Compound	Space group	Case	Theory	Remark	Result
H5O8P2Pa	P2_1/c	-	ML-r2SCAN	without LO-TO splitting	top zone-centre optical mode 3358 1/cm
C6H24Ba2N2ZnO24	P-1	-	ML-r2SCAN+U+rVV10	-	hole effective mass 17.8 m₀
La4O7S3Si2	I4_1/amd	substitutional Eu impurity at the La site	ML-HSE06	further charges may be stable	trap level Et − Ev (0/-1) 1.55 eV
As3NiPd4Sr2	P-4m2	-	ML-r2SCAN	-	B0 99 GPa
KNbO3/SrZrO3 heterojunction (substrate: LaAl0.5Ga0.5O3(001))	-	-	an ML model of a dielectric-dependent hybrid+SOC	this method failed a lab check	barrier height for electrons going from the first layer to the second layer 2.62 eV
C2InSb	I-42d	substitutional Ge impurity at the In site	ML-HSE06	further charges may be stable	trap level Et − Ev (+1/0) 1.22 eV
Td-MoTe2/WS2 monolayer contact	-	-	ML-r2SCAN+rVV10 with HSE06 band edges	this method failed a lab check	n-type Schottky barrier height 0.95 eV
BiLuO3	Pnma	substitutional Mg impurity at the Lu site	ML-r2SCAN with HSE06 band edges	further charges may be stable	trap level Et − Ev (0/-1) 0.36 eV
monolayer MoSSe (Se side down) on Ta2Se	-	-	ML-r2SCAN+rVV10	-	work per unit area to rigidly separate the interface 0.34 J/m2
Mg2CuIn3	Fmmm	(012) surface	ML-r2SCAN+rVV10	-	vacuum work function 3.98 eV
Ni4B3/Ga2AsP(001) metal-semiconductor junction	-	-	ML-r2SCAN	-	interfacial energy 1.25 J/m2
MgO8Si3Zn	P-1	Mg–Zn antisite pair, charge: 0	ML-r2SCAN	-	formation energy of a pair of neighbouring anti-site defects 0.16 eV